Output of a DFT surrogate (not simulated directly)

KCaH<sub>3</sub> (Pnma, No. 62) by ML-DFT-r2SCAN → predicted energy gap 4.02 eV
AgIn<sub>8</sub>GaCa<sub>6</sub>O<sub>24</sub> (P-6m2, No. 187) by ML-r2SCANh → predicted energy gap 1.67 eV